Learned estimates of DFT results for known or invented materials (not simulated directly)

[ML-r2SCAN+rVV10 shifted to the HSE06 gap] K(H2Se)(SeH) in Cmc21: refractive index at long wavelengths = 1.8
[ML-r2SCAN shifted to the HSE06 gap] PrAlS3 in Pna21: refractive index at long wavelengths = 2.4
[ML-r2SCAN+rVV10 shifted to the HSE06 gap] K3MoO(SH)S3 in Pmn21: refractive index at long wavelengths = 2.1
[ML-r2SCAN shifted to the HSE06 gap] Ca2HfTiN4 in P4mm: refractive index at long wavelengths = 2.6
[ML-r2SCAN shifted to the HSE06 gap] AgPdSn2F11 in C2/m: refractive index at long wavelengths = 1.58
[ML-r2SCAN shifted to the HSE06 gap] Cs2SiO2F2 in Pnma: refractive index at long wavelengths = 1.54
[ML-r2SCAN shifted to the HSE06 gap] K2PdV2O7 in C2/c: refractive index at long wavelengths = 2.0
[ML-r2SCAN shifted to the HSE06 gap] CuSnF6 in C2/c: refractive index at long wavelengths = 1.48
[ML-r2SCAN shifted to the HSE06 gap with spin–orbit coupling] BiCrO4Cl in C2/m: refractive index at long wavelengths = 2.2
[ML-r2SCAN+rVV10 shifted to the HSE06 gap] Ca4SbAsS4 in P21/c: refractive index at long wavelengths = 2.7
[ML-r2SCAN shifted to the HSE06 gap] ZrPO4F in C2: refractive index at long wavelengths = 1.7
[ML-r2SCAN shifted to the HSE06 gap] Sc4TeS5 in C2/m: refractive index at long wavelengths = 2.9
[ML-r2SCAN+rVV10 shifted to the HSE06 gap] Be3SnTe8O20 in I-4: refractive index at long wavelengths = 2.0
[ML-r2SCAN shifted to the HSE06 gap] Y4TiO4S4 in C2/m: refractive index at long wavelengths = 2.4
[ML-r2SCAN+rVV10 shifted to the HSE06 gap] potassium hydride (KH) in Cmcm: refractive index at long wavelengths = 1.6
[ML-r2SCAN+rVV10 shifted to the HSE06 gap] Sr8P5Br in I-4: refractive index at long wavelengths = 2.6
[ML-r2SCAN shifted to the HSE06 gap] Cs2Fe2O(BO3)2 in P21/c: refractive index at long wavelengths = 1.7
[ML-r2SCAN shifted to the HSE06 gap] Ba2CaAs6O18 in Pm: refractive index at long wavelengths = 1.7
[ML-r2SCAN+rVV10 shifted to the HSE06 gap] K6BaInCl9 in P-1: refractive index at long wavelengths = 1.7
[ML-r2SCAN+rVV10 shifted to the HSE06 gap] C10H16ClCuN4O2 in C2/c: refractive index at long wavelengths = 1.7
[ML-r2SCAN+rVV10 shifted to the HSE06 gap] Ag3CuI4 in I-42m: refractive index at long wavelengths = 2.2
[ML-r2SCAN+U+rVV10 shifted to the HSE06 gap] Fr2MoOF5 in I4mm: refractive index at long wavelengths = 1.6
[ML-r2SCAN shifted to the HSE06 gap] Cs3LaAc2O6 in C2/m: refractive index at long wavelengths = 1.9
[ML-r2SCAN+rVV10 shifted to the HSE06 gap] K2NpF6 in P21/m: refractive index at long wavelengths = 1.49
[ML-r2SCAN+rVV10 shifted to the HSE06 gap] ZnC4N4H2S6 in Pbcn: refractive index at long wavelengths = 2.1
[ML-r2SCAN+rVV10 shifted to the HSE06 gap] Cs3Ca2Cl2F5 in Cm: refractive index at long wavelengths = 1.56
[ML-r2SCAN+rVV10 shifted to the HSE06 gap] Cs3PdBr5 in Ibam: refractive index at long wavelengths = 1.8
[ML-r2SCAN+rVV10 shifted to the HSE06 gap] Li2CaMgSb2 in P-4m2: refractive index at long wavelengths = 3.0
[ML-r2SCAN+rVV10 shifted to the HSE06 gap] Ba4CeTh3P8 in R-3m: refractive index at long wavelengths = 3.4
[ML-r2SCAN shifted to the HSE06 gap with spin–orbit coupling] CsLiHgAsF7 in Cm: refractive index at long wavelengths = 1.6
[ML-r2SCAN+U shifted to the HSE06 gap] Fe3OF5 in Cm: refractive index at long wavelengths = 1.7
[ML-r2SCAN+rVV10 shifted to the HSE06 gap] Mg3Hg6Cl2O8F16 in R-3: refractive index at long wavelengths = 1.7